Estimated by a model fitted to DFT

| crystal | functional | remark | separation work [J/m^2] |
|---|---|---|---|
| LaMg (110)/Li (100) junction | ML-r²SCAN+rVV10 | - | 1.13 |
| ZrRu (110)/Nb₂C (100) junction | ML-r²SCAN+rVV10 | - | 3.39 |
| Fm-3m ScB12(110) on P43212 ZnP2(001) | ML-r²SCAN+rVV10 | this method failed a lab check: work of separation | 1.93 |
| Im-3m Na(110) on Pnma PtGe(011) | ML-r²SCAN+rVV10 | - | 1.53 |
| CaO (100)/SrZnF₄ (001) junction | ML-r²SCAN+rVV10 | - | 0.93 |
| Ni (100)/ScSe (100) junction | ML-r²SCAN+rVV10 | - | 2.47 |
| C2/m SrBi2O4(100) on Pnma GaO2H(100) | ML-r²SCAN+rVV10 | - | 0.33 |
| Nb₃Ge (100)/NaN₃ (011̄2) junction | ML-r²SCAN+rVV10 | this method failed a lab check: work of separation | 0.98 |